A fitted model's guesses for materials that may not exist (not first-principles results):

| Formula | Space group | Method | max. polar LO freq. [cm-1] |
|---|---|---|---|
| V₂Se₂Cl₃ | Cc, No. 9 | ML-r²SCAN+U and HSE06 | 380 |
| AgCuZrSe₃ | Cmcm, No. 63 | ML-r2SCAN | 237 |
| Ca₂V₂S₇ | P1̄, No. 2 | ML-r2SCAN | 527 |
| Ga₄SbSe₅ | Cm, No. 8 | ML-r²SCAN+rVV10 and r²SCAN | 287 |